Learned estimates of DFT results for known or invented materials.

compound & method & remark & result \\
\hline
In$_{0.5625}$Ga$_{0.4375}$P/In$_{0.0625}$Al$_{0.9375}$As$_{0.0625}$P$_{0.9375}$, (001) orientation, at the in-plane lattice constant of AlAs$_{0.25}$P$_{0.75}$ & ML-HSE06+SOC & this method failed a lab check & CBO (In$_{0.0625}$Al$_{0.9375}$As$_{0.0625}$P$_{0.9375}$ relative to In$_{0.5625}$Ga$_{0.4375}$P) -0.4 eV \\
Mg$_{0.25}$Zn$_{0.75}$O/Cd$_{0.1875}$Zn$_{0.8125}$O, (10$\bar{1}$0) orientation, at the in-plane lattice constant of In$_{0.3125}$Al$_{0.6875}$N & ML-HSE06+SOC & this method failed a lab check & CBO (Cd$_{0.1875}$Zn$_{0.8125}$O relative to Mg$_{0.25}$Zn$_{0.75}$O) -0.7 eV \\